Estimated by a model fitted to DFT

estimated HSE06 gives hafnium replacing a gallium atom paired with sodium on the gallium site in β-Ga2O3 (C2/m) a binding energy (positive if they attract) (Fermi level at the host's own trapped hole's level) of -0.05 eV. ML-estimated HSE06 gives a complex of a carbon atom at an interstitial site and interstitial potassium in c-BN a pair binding energy (C_i(-2) + K_i(+1) → C_i–K_i(-1)) of 2.98 eV. ML-predicted HSE06 gives the nearest-neighbour configuration of the S_O substitutional defect and As substituting for O in wurtzite ZnO a binding energy (positive if they attract) (As_O(+1) + S_O(0) → As_O–S_O(+1)) of 0.61 eV. surrogate HSE06 predicts that Br on O's site next to a vacancy of O in monoclinic HfO2 has a binding energy with pair and constituents neutral of 0.91 eV. ML-estimated HSE06 predicts that lithium replacing an aluminum atom next to sodium at an aluminum site in α-Al2O3 (R-3c) has a binding energy (positive if they attract) (between neutral defects) of 1.8 eV. ML-predicted HSE06 gives one O atom in an interstitial position with Sn on the Ga sublattice as its nearest neighbour in wurtzite GaN a binding energy associated with Sn_Ga(+1) + O_i(-2) → Sn_Ga–O_i(-1) of 1.06 eV. ML-HSE06 predicts that F substituting for O adjacent to substitutional S on the O site in α-quartz GeO2 (P3121) has a complex binding energy with E_F at mid-gap of 0.53 eV. estimated HSE06 predicts that Li on Ga's site next to Mg on Ga's site in zinc-blende GaP (F-43m) has a complex binding energy, Li_Ga(-2) + Mg_Ga(-1) → Li_Ga–Mg_Ga(-3) of -0.71 eV. estimated HSE06 predicts that B occupying one Ge site and one Be atom in place of a host Si atom side by side in SiGe, ordered as zinc blende (the real alloy is random) has a binding energy evaluated at the valence band's top of -1.07 eV. ML-predicted HSE06 predicts that a complex of substitutional Mn on the Cu sublattice and Y on the Cu site in Cu2O (Pn-3m) has a binding energy (positive if they attract) (Mn_Cu(0) + Y_Cu(+1) → Mn_Cu–Y_Cu(+1)) of 0.45 eV. ML-estimated HSE06 predicts that Zn on In's site next to interstitial Fe in c-In2O3 has a fixed-charge binding energy for Zn_In(-1) + Fe_i(+3) → Zn_In–Fe_i(+2) of 2.04 eV. ML-predicted HSE06 gives B on C's site next to interstitial F in 4H-SiC (P63mc) a binding energy in the neutral charge state of 3.18 eV. ML-HSE06 gives a vacancy left by a missing Hf atom in the first coordination shell of a vacant Si site in HfSiO4 (I41/amd) an equilibrium binding energy at the conduction band's bottom of -2.71 eV. estimated HSE06 gives a Ta_Si substitution beside a Na atom occupying a Si site in sinoite (Si2N2O) a binding energy for all-neutral constituents of 4.66 eV. ML-estimated HSE06 predicts that a nearest-neighbor pair of a vacancy on the S site and Zn replacing a Mo atom in 2H-MoS2 has a binding energy (positive if they attract) (Zn_Mo(-2) + v_S(-1) → Zn_Mo–v_S(-3)) of 0.35 eV. estimated HSE06 gives the Si_Hf-Sr_Zr pair in Hf0.5Zr0.5O2 in hafnia's polar orthorhombic form, with Hf and Zr in alternate (001) planes a neutral complex dissociation energy of 1.6 eV. ML-predicted HSE06 gives substitutional Ga on the Y site adjacent to C occupying one O site in cubic Y2O3 (Ia-3) a binding energy (positive if they attract) (C_O(+4) + Ga_Y(0) → C_O–Ga_Y(+4)) of 2.38 eV. ML-estimated HSE06 gives a nearest-neighbor pair of a Fe atom at an interstitial site and a missing O atom in A-La2O3 a fixed-charge binding energy for v_O(+2) + Fe_i(+2) → v_O–Fe_i(+4) of -0.18 eV. ML-predicted HSE06 gives N on Ge's site next to P on Ge's site in diamond-cubic Ge (Fd-3m) a binding energy (positive if they attract) (Fermi level at the valence band's top) of 0.42 eV. surrogate HSE06 predicts that the nearest-neighbour configuration of the F_i defect and the Na_Si substitutional defect in alpha-quartz SiO2 (P3221) has an energy released by the reaction Na_Si(-1) + F_i(-1) → Na_Si–F_i(-2) of 1.07 eV. surrogate HSE06 gives P on Al's site next to a vacancy of N in wurtzite AlN a binding energy for E_F pinned at the valence band's top of -2.48 eV. ML-estimated HSE06 predicts that P substituting for Si beside C replacing a Si atom in c-Si has an energy released by the reaction C_Si(0) + P_Si(+1) → C_Si–P_Si(+1) of -0.57 eV. estimated HSE06 gives a Na_i interstitial beside substitutional Hf on the Ga sublattice in zinc-blende GaAs a binding energy for E_F pinned at the conduction band's bottom of 0.01 eV. ML-estimated HSE06 gives substitutional C on the P sublattice beside Be on the In site in zinc-blende InP a binding energy (positive if they attract) (Be_In(-1) + C_P(-1) + 4 h⁺ → Be_In–C_P(+2)) of 0.4 eV. surrogate HSE06 predicts that one Re atom in place of a host W atom immediately neighbouring a single Ti atom replacing W in 2H-WSe2 (P63/mmc) has an energy lowering upon pairing, Re_W(+1) + Ti_W(-2) → Re_W–Ti_W(-1) of 0.81 eV.